Estimates, from a fitted model

For each compound: ML-estimated elastic stiffness c_33 [gigapascals]; ML-estimated thermal conductivity [W/(cm K)]
Mg0.029Hf0.029Tb0.8007Gd0.1413N: 300 0.035
NdTi2Si2C: 245 0.15
KAs3: 31.3 0.015
In5GeB2: 101 0.22
Fe4CoSiIn2: 208 0.11
KLuSe2: 75 0.030
TbMnPS: 109 0.034
KCuH3: 48.2 0.030
CaZn(CO3)2: 119 0.031
Mo4.85W0.15SiB2 (I4/mcm): 421 0.24
Ti0.92Cr0.08Cl1.97: 34.2 0.032
Yb6Ir0.03W0.97O12: 272 0.027
NaCr(SO4)2: 72 0.034
Ti0.05Co0.95B1.97: 479 0.30
CaCl0.94FI0.06: 53 0.022
YbO4N: 119 0.033
Nb2SnC0.5B0.5: 280 0.24